Approximate values from a learned model for real and hypothetical materials (not first-principles results)

ML-r2SCAN+rVV10 run on InGeS3 [P-31m, trigonal] finished: transverse sound velocity = 2.15 km/s
ML-DFT (r2SCAN) run on YSc2Ag2 [Cmcm, orthorhombic] finished: transverse sound velocity = 2.20 km/s
ML-DFT (r2SCAN) run on K2HfF6 [P-3m1] finished: transverse sound velocity = 1.94 km/s
ML-DFT (r2SCAN) run on Ba7SrPt3 [Cmcm, orthorhombic] finished: transverse sound velocity = 1.188 km/s
ML-DFT (r2SCAN) run on NbPtPd6 [P-6m2] finished: transverse sound velocity = 2.30 km/s
ML-DFT (r2SCAN) run on Hf3Ir8Pd3Pt4 [R3m, rhombohedral] finished: transverse sound velocity = 2.58 km/s
ML-r2SCAN+rVV10 run on Zn9H16LiCuNO8 [P-1, triclinic] finished: transverse sound velocity = 2.00 km/s
ML-DFT (r2SCAN) run on Sr2ReB6 [Pbam] finished: transverse sound velocity = 4.47 km/s
ML-DFT (r2SCAN) run on La4PdZn12 [Im-3m, cubic] finished: transverse sound velocity = 1.93 km/s
ML-DFT (r2SCAN) run on Ce2GaN [R-3m, rhombohedral] finished: transverse sound velocity = 2.35 km/s
ML-DFT (r2SCAN) run on ordered Hf3In0.25Ga0.75C2 [I-4m2, tetragonal] finished: transverse sound velocity = 3.27 km/s
ML-DFT (r2SCAN) run on PtTi2 [P6/mmm, hexagonal] finished: transverse sound velocity = 2.73 km/s
ML-DFT (r2SCAN) run on TiCoRh6 [P4/mmm, tetragonal] finished: transverse sound velocity = 3.45 km/s
ML-r2SCAN+rVV10 run on Ba2TmTaS6 [Fm-3m, cubic] finished: transverse sound velocity = 2.74 km/s
ML-DFT (r2SCAN) run on NaCa2ReO6 [Fm-3m] finished: transverse sound velocity = 3.17 km/s
ML-DFT (r2SCAN) run on Y3Ni2Au [P4/mmm, tetragonal] finished: transverse sound velocity = 2.10 km/s
ML-DFT (r2SCAN) run on Ba3LaIn4 [P4/mmm] finished: transverse sound velocity = 1.71 km/s
ML-DFT (r2SCAN) run on Ru3MnAl4 [Pmmm] finished: transverse sound velocity = 4.00 km/s
ML-DFT (r2SCAN) run on Ba2La3Y6N2O7 [R3m, rhombohedral] finished: transverse sound velocity = 2.95 km/s
ML-DFT (r2SCAN) run on Tl3MgZr2 [P4/mmm, tetragonal] finished: transverse sound velocity = 1.73 km/s
ML-DFT (r2SCAN) run on Cd4Nb2S9 [P-3c1, trigonal] finished: transverse sound velocity = 2.10 km/s
ML-DFT (r2SCAN) run on Hf2Nb3YN6 [C2/m, monoclinic] finished: transverse sound velocity = 4.03 km/s
ML-DFT (r2SCAN) run on Tb4Ni7Ge6 [Im-3m, cubic] finished: transverse sound velocity = 2.65 km/s
ML-DFT (r2SCAN) run on Pb4OF6 [P4_2/nmc, tetragonal] finished: transverse sound velocity = 1.49 km/s